Estimates from a network trained on simulations (not calculations):

[ML-r2SCAN] Sr6PdAl [R-3]: formation energy = -0.2 eV per atom
[ML-r²SCAN with HSE06 band edges] La4Al2O9 [P21/c], C_{O} center, in the growth limit that most favours this defect (remark: further charges may be stable): formation energy for EF in the middle of the band gap = 3.1 eV
[ML-r2SCAN] Ca40CdZn7N32(0 1 0) slab [Imm2]: γ_surf = 0.9 J m⁻²
[ML-r2SCAN] BaCaS2O8(0 1 0) slab [Cc]: ionization energy = 7.2 eV
[ML-r2SCAN] Co [P63/mmc], dilute limit of Sn doping: solution energy E_sol (elemental solute reference) = 0.7 eV
[ML-r²SCAN+rVV10] a-SiZnAlON (20.6 at.% Si, 14.8 at.% Zn, 5.8 at.% Al, 47 at.% O and 11.8 at.% N) (remark: a learned potential made the glass): modulus of elasticity in tension = 104 GPa
[ML-r2SCAN] Fe-P-C metallic glass (14 at.% P and 9 at.% C, balance Fe) (remark: a learned potential made the glass; the modulus is about 15% above a fully relaxed glass's): modulus of elasticity in tension = 154 GPa
[ML-r²SCAN+rVV10 with HSE06 band edges] calcium titanate (001)/hafnium triselenide (001) interface, coincidence cell 2: band offset VBM(CaTiO3) − VBM(HfSe3) = -1.4 eV
[ML-r2SCAN] Rh2SnAs(1 0 0) slab [P21]: γ_surf = 1.0 J m⁻²
[an ML model of a dielectric-dependent hybrid with spin–orbit coupling] BaZr0.75Ti0.25O3/Sr0.5Pb0.5HfO3 heterostructure on KTaO3(001) (remark: this method failed a lab check): band offset CBM(Sr0.5Pb0.5HfO3) − CBM(BaZr0.75Ti0.25O3) = 0.5 eV
[ML-r²SCAN+rVV10] La2Si2O7 [C2/m]: CBM effective mass = 0.7 mₑ
[ML-r²SCAN+rVV10] W(110) on AlF3(01−12) (rhombohedral trifluoride structure) (remark: this method failed a lab check): ideal work of separation = 0.7 J m⁻²
[ML-r2SCAN] KZnTaO4 [Cmcm]: formation energy = -2.4 eV per atom
[an ML model of a learned potential] a-TiLaGaON (16.6 at.% Ti, 12 at.% La, 10 at.% Ga, 51.5 at.% O and 9.8 at.% N): ρ_mass = 5.1 g/cm3
[ML-r²SCAN with HSE06 band edges] Cu2CdGeTe2S2 [C2], In_{Ge} center (remark: further charges may be stable): acceptor ionization energy (-1/0) = 0.0 eV
[ML-r2SCAN] Ta6IrGa5 [Immm]: shear modulus of elasticity = 77 GPa